At the ML-r2SCAN level, Cu9Pt2Si (space group P4/mmm) shows a ρ·λ of 10.5 ×10⁻¹⁶ Ω m².

According to ML-r2SCAN, NaNbO3 (sodium niobium oxide) (space group Amm2) has a bulk modulus of 129 GPa.

According to ML-r2SCAN with HSE06's shift, amorphous Si59K27B14 oxide (remark: a learned potential made the glass; this method failed a lab check) has an index of refraction at 633 nm of 1.466.

According to ML-r2SCAN, Al14Cu2Fe3Sc15Sn4 (space group P4/mmm) has a color coordinate L* of 77.6.